All results below come from a machine-learned surrogate that estimates what the named method would give; none is a calculation or measurement. Some random noise has been added.

At the ML-predicted r2SCAN level, the interfacial segregation energy (energy at the preferred interface site, taking the semiconductor interior as zero) for one Au atom in an interstitial position placed at the NbGe2 (CrSi2 type)-on-Si(001) interface (remark: an idealized interface) is about -2.4 eV.
Based on ML-predicted r2SCAN+rVV10, the relaxed work of adhesion for Na(110) deposited over 1.4e15 S atoms per square centimetre on Sn-ended Zr2SnC(0001) (211 MAX structure) (remark: this method has passed no lab check, and failed one on pairs that react) is estimated at 0.36 J/m2.
The entry for substitutional P at the buried interface of Ru (hcp)-covered Si(111) (remark: an idealized interface) records the ML-predicted r2SCAN best-site segregation energy (interface minus semiconductor interior) as -0.80 eV.
For a complex of the Ba_Hf substitutional defect and the V_Hf defect at nearest-neighbour separation in HfSiO4, the defect-pair binding energy (all species neutral, positive for attraction) at the ML-predicted HSE06 level of theory is 1.83 eV.
We report the ML-predicted r2SCAN interface segregation energy (lowest-energy interface site minus semiconductor bulk site) for Nb at an interstitial site at an interface site in the Mo/Si(001) stack (remark: an idealized interface) as -2.1 eV.
Property: work of adhesion (energy per area to part the interface into relaxed surfaces, leaving the impurity where the energy is lower); system: the Ta(110)/Co2Si-type Ni2Si(100) boundary decorated with an amount of B equivalent to 1.00 ML (remark: this method has passed no lab check, and failed one on pairs that react); ML-predicted r2SCAN+rVV10 value: 4.4 J/m2.
Evaluating the binding energy (energy released when two neutral defects form a neutral pair) for Sb substituting for O as a nearest neighbour of substitutional In on the Zn site in wurtzite ZnO with ML-predicted HSE06 gives 1.0 eV.
With exchange and correlation described by ML-predicted r2SCAN, the bulk-to-interface segregation energy for substitutional S sitting between the Os film and the Si(001) surface (remark: an idealized interface) is -2.4 eV.
Going by ML-predicted r2SCAN, the segregation energy (dopant energy at the best interface site minus that inside the semiconductor) for an interface between YC2 and Ge(111) containing the Te_Ge substitutional defect (remark: an idealized interface) should be -2.54 eV.
In the case of F substituting for Ge in the first coordination shell of an interstitial B atom in SiGe, the neutral-pair binding energy from ML-predicted HSE06 is about 4.3 eV.
The ML-predicted HSE06 result for the defect binding energy (pair and separate parts all uncharged, positive means bound) of substitutional Fe on the Ge site next to P on the Si sublattice in SiGe, ordered as zinc blende (the real alloy is random) is 1.6 eV.
